Please note that all values here are machine-learned estimates of the indicated method's results, not actual calculations or measurements. Some random noise has been added.

The estimated DFT-HSE06 value of the binding energy (positive if they attract) (between neutral defects) for an interstitial Cr atom complexed with Fe substituting for Ge in zincblende Si₀.₅Ge₀.₅ (long-range-ordered alloy) is about 2.21 eV.
The pairing energy for neutral pair from neutral constituents (energy released on pairing) obtained with estimated DFT-HSE06 for the Ta$_{\mathrm{i}}$-Co$_{\mathrm{Ge}}$ complex in zinc-blende Si$_{0.5}$Ge$_{0.5}$ (an ordered alloy) is 2.4 eV.
Note that the estimated DFT-HSE06 binding energy (positive if they attract) (between neutral defects) for a F_Ge-Zn_i pair in zinc-blende Si0.5Ge0.5 (long-range-ordered alloy) is 3.4 eV.
The Eb (> 0 is attractive) for neutral defects that estimated DFT-HSE06 assigns to the complex formed by a Ca dopant on a Si site and an O dopant on a Ge site (Ca_Si–O_Ge) in zinc-blende SiGe (F-43m, no. 216, alloy with ordered site occupancy) is 3.6 eV.
The table lists the estimated DFT-HSE06 total binding energy for the PAl2V complex in silicon (remark: all defects neutral) as about 4.4 eV.
In the case of a single SSe2V defect in diamond cubic silicon (Fd-3m, #227) (remark: all defects neutral), the total binding energy from estimated DFT-HSE06 is 8.08 eV.
